Rough figures, taken from calculations and perturbed at random

Formula, Space group, System, Functional, (0/2−) defect level above the top of the valence band [eV]
monoclinic HfO2, P21/c, Ca on Hf's site next to S on O's site, approximate DFT-HSE06, 3.07